Machine-learning estimates, not calculations

According to surrogate HSE06, substitutional Ni on the Sc sublattice beside Mn in place of one Sc atom in bixbyite Sc2O3 (remark: shallow levels aren't counted) has an energy of the +2/+1 transition above the valence band top of 0.73 eV.

According to estimated HSE06, Ba on Ge's site next to F on O's site in quartz-type GeO2 (remark: shallow levels aren't counted) has a thermodynamic 0/-1 level above the valence band of 2.07 eV.

According to estimated HSE06, the Zr vacancy immediately neighbouring the B-on-Hf substitution in HfZrO4 (space group Pc) (an ordered alloy) (remark: shallow levels aren't counted) has a ε(-1/-2) above the valence band maximum of 1.79 eV.

At the surrogate HSE06 level, N at an interstitial site and Sc occupying one Hf site side by side in m-HfO2 (remark: shallow levels aren't counted) shows a ε(+1/0) referenced to the valence band edge of 2.31 eV.

According to ML-estimated HSE06, the first-neighbour pair formed by K on the Ga sublattice and interstitial Be in wurtzite GaN (space group P63mc) (remark: shallow levels aren't counted) has a ε(+2/+1) above the valence band maximum of 0.02 eV.

According to ML-estimated HSE06, Mg substituting for Mo adjacent to Si on the Mo sublattice in molybdenite (MoS2) (space group P63/mmc) (remark: shallow levels aren't counted) has a location of ε(-1/-2) above the valence band edge of 0.58 eV.

At the ML-estimated HSE06 level, the nearest-neighbour configuration of one H atom in an interstitial position and a single Ca atom replacing La in hexagonal La2O3 (remark: shallow levels aren't counted) shows a transition level above valence band (+1/0) of 0.61 eV.

At the surrogate HSE06 level, a complex of chlorine substituting for nitrogen and an extra, interstitial potassium atom in wurtzite AlN (space group P63mc) (remark: shallow levels aren't counted) shows an energy of the +3/+1 transition above the valence band top of 3.86 eV.

At the surrogate HSE06 level, titanium on the hafnium site beside substitutional strontium on the hafnium sublattice in zircon-type HfSiO4 (remark: shallow levels aren't counted) shows a position of the 0/-1 level above the VBM of 1.12 eV.

At the ML-predicted HSE06 level, S on the O sublattice directly beside a single O vacancy in rutile SnO2 (space group P42/mnm) (remark: shallow levels aren't counted) shows a position of the +6/+4 level above the VBM of 0.17 eV.

According to ML-predicted HSE06, substitutional Nb on the In site adjacent to an empty O lattice site in bixbyite In2O3 (remark: shallow levels aren't counted) has a location of ε(+4/+2) above the valence band edge of 2.08 eV.

At the surrogate HSE06 level, the nearest-neighbour configuration of the Cr interstitial and the Be-on-Ti substitution in anatase (TiO2) (remark: shallow levels aren't counted) shows an energy of the 0/-1 transition above the valence band top of 3.11 eV.

At the ML-HSE06 level, the nearest-neighbour pair of the Fe interstitial and Pt on the C sublattice in C (space group Fd-3m) (remark: shallow levels aren't counted) shows a position of the -1/-2 level above the VBM of 5.16 eV.

According to ML-estimated HSE06, Ge on C's site next to P on C's site in 4H-SiC (remark: shallow levels aren't counted) has a thermodynamic charge transition level (+2/+1) from the valence band of 0.09 eV.

According to ML-estimated HSE, the complex formed by Co in an interstitial position and vanadium in an interstitial position in corundum (aluminum oxide) (remark: shallow levels aren't counted) has a (+6/+5) charge transition level above the VBM of 0.18 eV.

At the ML-estimated HSE06 level, a nearest-neighbor pair of a Te_N substitution and substitutional strontium on the silicon sublattice in beta-Si3N4 (space group P63/m) (remark: shallow levels aren't counted) shows a +3/+1 level relative to the VBM of 0.69 eV.